Neural-network predictions for known or invented materials (not first-principles results).

Calculations on the AlSb–InxGa1−xAs (x = 0.4375) heterointerface on InP(001) with ML-HSE06 + spin-orbit coupling (remark: this method failed a lab check) yield an electron barrier from the first layer into the second of -0.8 eV.

Calculations on amorphous Zr51Fe31Ni18 with ML-DFT (r2SCAN) (remark: a learned potential made the glass) yield a formation energy of 0.0 eV/atom.

With ML-PBEsol + spin-orbit coupling, we obtain for Lu4Hf3Th (space group I-43m) a resistivity at 300 K of 110 μΩ cm.

Calculations on BaSn2TeSe2 (space group P-3m1) with ML-DD-r2SCANH with spin-orbit coupling yield a predicted band gap of 0.9 eV.

Calculations on Cl vacancy migration in Li2Si8B9Cl3O29 (space group I-4m2) (ion charge: -1, path: the easiest) with ML-r2SCAN on a learned potential's paths yield a migration barrier of 1.6 eV.

With ML-DFT (r2SCAN), we obtain for Be2C3 (space group Cmcm) a shear modulus of 110 GPa.

Calculations on Nb solute in Al at 400 K with ML-DFT (r2SCAN) yield a free energy of segregation to grain boundaries of -0.4 eV.

With ML-DFT (r2SCAN), we obtain for the (0001) surface of Cs3Mo10N14 (space group P-31m) a surface energy of 0.2 J/m².

With ML-DFT (r2SCAN), we obtain for the dilute limit of Ge doping in Rh (rhodium) (space group Fm-3m) a heat of solution from its element of -0.8 eV.

Calculations on CaYb3Cd2Br12 (space group Cmmm) with ML-hybrid DFT (HSE06) yield a predicted band gap of 1.7 eV.

With ML-r2SCAN with HSE06 band edges, we obtain for a Fe-on-Al antisite defect (Fe_Al) in BaAl2Fe2O7 (space group R32) (remark: further charges may be stable) a transition level above valence band (+1/0) of 1.2 eV.

With ML-DFT (r2SCAN), we obtain for GaS (gallium(II) sulfide) (space group P6_3mc) (remark: without LO-TO splitting) a highest zone-center phonon frequency of 367 cm⁻¹.

With ML-G0W0 with spin-orbit coupling, we obtain for BaMgH4 (space group Pnma) a predicted band gap of 4.7 eV.

Calculations on Nb3Pb on SiGe(001) with ML-r2SCAN with HSE06 band edges (remark: this method failed a lab check) yield an electron barrier of 0.6 eV.

Calculations on V4PuO15 (space group Cmmm) with ML-r2SCAN+U yield a bulk modulus of 44 GPa.

Calculations on In0.5Al0.125Ga0.375As/InP on In0.625Al0.375As(001) with ML-HSE06 + spin-orbit coupling (remark: this method failed a lab check) yield an electron barrier from the first layer into the second of 0.2 eV.

Calculations on a Te-on-I substitution (Te_I) in Cs3Bi2I6Cl3 (space group P-3m1) with an ML model of the study of a defect (r2SCAN+rVV10, against HSE06's band edges) (remark: further charges may be stable) yield a defect's formation energy in mid-gap, under the growth that favours it of 1.0 eV.

With ML-r2SCAN+rVV10 with HSE06 band edges, we obtain for InSe(0001) (R3m) covered by Ge3N4(10-10) (P31c) a valence offset (film less substrate) of -0.2 eV.

With ML-r2SCAN+rVV10, we obtain for the NbN(10-11) (P-6m2)/ErAuSn(100) (F-43m) interface (remark: this method failed a lab check) a work of separation of 2.6 J/m².

Calculations on non-crystalline 50.8Nb2O5-43.8ZrO2-5.5Al2O3 (mol%) with ML-r2SCAN+rVV10 (remark: a learned potential made the glass) yield a formation energy of -3.1 eV/atom.

Calculations on the La2Hf2O7(110) (Fd-3m)/CdTe(110) (F-43m) interface with ML-r2SCAN+rVV10 (remark: this method failed a lab check) yield a work of separation of 0.4 J/m².

Calculations on VB(111) (CrB structure) with an Ir(111) overlayer with ML-r2SCAN+rVV10 (remark: this method failed a lab check) yield a work of separation of 5.3 J/m².

Calculations on CaSrMgWO6 (space group F-43m) with ML-TASK yield a predicted band gap of 3.8 eV.

Calculations on In0.5Al0.5As0.5625P0.4375/In0.125Al0.8125Ga0.0625As0.5Sb0.5 on InP(001) with ML-HSE06 + spin-orbit coupling (remark: this method failed a lab check) yield a hole barrier from the first layer into the second of -0.5 eV.

With ML-DFT (r2SCAN), we obtain for a dilute F solute in Re (space group Im-3m) a heat of solution from its element of 0.7 eV.

With ML-r2SCAN+rVV10, we obtain for Y3Be2SiC24 (space group P2_1/m) a formation energy of -0.1 eV per atom.

With ML-DFT (r2SCAN), we obtain for the (31-2) surface of ZrTi2Se4 (space group C2/m) a work function of 4.1 eV.

With ML-r2SCAN+rVV10, we obtain for the TiH2(112) (I4/mmm)/Si(111) (Fd-3m) interface, lattice match 3 (remark: this method failed a lab check) a work of separation of 2.3 J/m².

With ML-DFT (r2SCAN), we obtain for the (011) surface of Eu2Pt2Ag (space group Immm) a work function of 3.0 eV.

Calculations on the (01-12) surface of ScTa2N3 (space group R-3m) with ML-DFT (r2SCAN) yield a surface energy of 2.3 J/m².

With ML-DFT (r2SCAN), we obtain for MnNi2Cu (space group I4/mmm) a resistivity at 300 K of 7 μΩ cm.

Calculations on the (023) surface of Sc8N5 (space group C2/m) with ML-DFT (r2SCAN) yield a work function of 3.0 eV.